Learned estimates of DFT results for materials that may not exist.

the Ni2B–Ge(110) interface was studied in ML-r2SCAN meta-GGA, where its interface energy per unit area equals 0.95 J m⁻².

the Gd5Si3–CdSe(10-10) interface was studied in ML-r2SCAN meta-GGA, where its interface energy per unit area equals -1.48 J m⁻².

MoRh3 on SiGe(110) was studied in ML-r2SCAN meta-GGA, where its interface energy per unit area equals -0.54 J m⁻².

the TaAl3–4H-SiC(0001) interface was studied in ML-r2SCAN meta-GGA, where its interface energy per unit area equals 1.72 J m⁻².

the Nb2AlC–Si(111) interface was studied in ML-r2SCAN meta-GGA, where its interface energy per unit area equals 0.34 J m⁻².

Hf2Ni on CdTe(110) was studied in ML-r2SCAN meta-GGA, where its interface energy per unit area equals 0.39 J m⁻².

Within ML-r2SCAN meta-GGA, the Sc3CoC4–AlP(110) interface is found to have an interface energy per unit area of 0.20 J m⁻².

Mo2C on AlGaN2(0001) was studied in ML-r2SCAN meta-GGA, where its interface energy per unit area equals 1.12 J m⁻².

Within ML-r2SCAN meta-GGA, the PdPb2–CdSe(000-1) interface is found to have an interface energy per unit area of 0.30 J m⁻².

the PdCu3–AlSb(001) interface was studied in ML-r2SCAN meta-GGA, where its interface energy per unit area equals 0.23 J m⁻².

the TiSb–Ge(110) interface was studied in ML-r2SCAN meta-GGA, where its interface energy per unit area equals 0.65 J m⁻².

the VIr–GaAs(110) interface was studied in ML-r2SCAN meta-GGA, where its interface energy per unit area equals 1.16 J m⁻².

the Nb3Au2–Ge(100) interface was studied in ML-r2SCAN meta-GGA, where its interface energy per unit area equals 0.55 J m⁻².

Within ML-r2SCAN meta-GGA, Zr2Pd on GaN(000-1) is found to have an interface energy per unit area of -0.72 J m⁻².

Within ML-r2SCAN meta-GGA, the ZrPd3–SiGe(110) interface is found to have an interface energy per unit area of 0.79 J m⁻².

the Os–O-terminated diamond(100) interface was studied in ML-r2SCAN meta-GGA, where its interface energy per unit area equals 1.30 J m⁻².

Within ML-r2SCAN meta-GGA, the IrO2–AlN(0001) interface is found to have an interface energy per unit area of -4.13 J m⁻².

the Ru2Si–AlAs(110) interface was studied in ML-r2SCAN meta-GGA, where its interface energy per unit area equals 1.03 J m⁻².

Within ML-r2SCAN meta-GGA, the Er3Si5–ZnTe(110) interface is found to have an interface energy per unit area of -0.03 J m⁻².

RhGe on c-BN(001) was studied in ML-r2SCAN meta-GGA, where its interface energy per unit area equals 4.67 J m⁻².

the NbN–BP(110) interface was studied in ML-r2SCAN meta-GGA, where its interface energy per unit area equals 1.12 J m⁻².

the Mo3Si–6H-SiC(0001) interface was studied in ML-r2SCAN meta-GGA, where its interface energy per unit area equals 2.26 J m⁻².

the HfSi2–GaN(0001) interface was studied in ML-r2SCAN meta-GGA, where its interface energy per unit area equals 0.32 J m⁻².

the Ca2In–4H-SiC(0001) interface was studied in ML-r2SCAN meta-GGA, where its interface energy per unit area equals 1.40 J m⁻².

Within ML-r2SCAN meta-GGA, the AuAl2–CdS(0001) interface is found to have an interface energy per unit area of 0.25 J m⁻².

the Ru2P–Cd2SeTe(001) interface was studied in ML-r2SCAN meta-GGA, where its interface energy per unit area equals 0.99 J m⁻².

Within ML-r2SCAN meta-GGA, the Hf5Si3–InGaAs2(110) interface is found to have an interface energy per unit area of 0.47 J m⁻².

Within ML-r2SCAN meta-GGA, the ScPd–ZnO(000-1) interface is found to have an interface energy per unit area of -3.93 J m⁻².

Within ML-r2SCAN meta-GGA, the YH2–Si(100) interface, with segregated Te is found to have an interface energy per unit area of 0.23 J m⁻².

Within ML-r2SCAN meta-GGA, LaSn3 on Cd2SeTe(110) is found to have an interface energy per unit area of -0.31 J m⁻².

Within ML-r2SCAN meta-GGA, the HfC–AlSb(001) interface is found to have an interface energy per unit area of 1.32 J m⁻².

Within ML-r2SCAN meta-GGA, the Rh3Te2–AlP(001) interface is found to have an interface energy per unit area of 0.44 J m⁻².